AuCo₆Ge (space group Pm3̄, cubic) by ML-r²SCAN, from the Fermi surface -> mean plasma frequency 4.83 eV
Ta4FeCoSe12 (space group Cmmm) by ML-r²SCAN+rVV10 -> plasma frequency 1.52 eV